Surrogate-model predictions

* TaB (001) [Cmcm]/Y₃Ge₅ (010) [Fdd2] interface: surrogate r2SCAN+rVV10 work of separation 2.7 J/m²
* Zr₅Ge₃ (0001) [P6₃/mcm]/NiTe₂ (0001) [P3̄m1] interface: surrogate r2SCAN+rVV10 work of separation 2.5 J/m²
* Pr₂O₂S (011̄1) [P3̄m1]/MgTe (112̄0) [P6₃mc] interface: surrogate r2SCAN+rVV10 work of separation 0.5 J/m²
* SiS₂ (100) [Ibam]/PtF₄ (010) [Fdd2] interface: surrogate r2SCAN+rVV10 work of separation 0.5 J/m²
* Ce (111) on ZrSi (111) (FeB type): surrogate r2SCAN+rVV10 (remark: this method has passed no lab check, and failed one on pairs that react) work of separation 2.6 J/m²
* AuSn₄ (110) [Ccce]/W (110) [Im3̄m] interface: surrogate r2SCAN+rVV10 work of separation 2.9 J/m²
* Fm-3m Cu(100) on Pm-3n V3Ge(100): surrogate r2SCAN+rVV10 work of separation 3.3 J/m²
* Pnma NiGe(011) on Fm-3m TbAs(100): surrogate r2SCAN+rVV10 work of separation 1.3 J/m²
* Ag₃Sn (001) [Pmmn]/BaSiF₆ (112̄0) [R3̄m] interface: surrogate r2SCAN+rVV10 (remark: this method failed a lab check: work of separation) work of separation 0.3 J/m²
* Pnnm NiSb2(010) on P-6m2 MoC(11-20): surrogate r2SCAN+rVV10 work of separation 2.5 J/m²
* Al (100) [Fm3̄m]/Ir₃Si₄ (100) [Pnma] interface: surrogate r2SCAN+rVV10 work of separation 2.7 J/m²
* AlN (101̄0) [P6₃mc]/LaLuO₃ (111) [Pnma] interface: surrogate r2SCAN+rVV10 work of separation 2 J/m²
* I4/mcm Pt3Ge(211) on P6/mmm BaAg5(11-21): surrogate r2SCAN+rVV10 work of separation 2.4 J/m²
* Ir (111) [Fm3̄m]/PrMg (100) [Pm3̄m] interface: surrogate r2SCAN+rVV10 work of separation 4.2 J/m²
* Ti₃AlC₂ (0001) [P6₃/mmc]/WTe₂ (001) [Pmn2₁] interface: surrogate r2SCAN+rVV10 work of separation 2.1 J/m²
* LaS (100) [Fm3̄m]/BeS (100) [F4̄3m] interface: surrogate r2SCAN+rVV10 (remark: this method failed a lab check: work of separation) work of separation 1.3 J/m²
* Sc₂Si₂O₇ (010) [C2/m]/GeSe (100) [Pnma] interface: surrogate r2SCAN+rVV10 work of separation 0.5 J/m²
* Nb₃Si₂ (100) [P4/mbm]/TbMg (110) [Pm3̄m] interface: surrogate r2SCAN+rVV10 work of separation 2.6 J/m²
* HfGe₂ (021) [Cmcm]/Nb₃B₄ (001) [Immm] interface: surrogate r2SCAN+rVV10 work of separation 3.6 J/m²
* Ni₃Sn₄ (201̄) [C2/m]/CaSO₄ (001) [Cmcm] interface: surrogate r2SCAN+rVV10 (remark: this method failed a lab check: work of separation) work of separation 0.3 J/m²
* I4/mmm WSi2(001) on Pm-3m YB6(110): surrogate r2SCAN+rVV10 work of separation 3 J/m²
* Ni₃Se₂ (101̄1) [R32]/FeSi (110) [P2₁3] interface: surrogate r2SCAN+rVV10 (remark: this method failed a lab check: work of separation) work of separation 1.8 J/m²
* Hf₂Ge (112) [I4/mcm]/AgI (111)B [F4̄3m] interface: surrogate r2SCAN+rVV10 (remark: this method failed a lab check: work of separation) work of separation 1.2 J/m²
* CaWO₄ (001) [I4₁/a]/CaTiO₃ (001) [Pnma] interface: surrogate r2SCAN+rVV10 work of separation 1 J/m²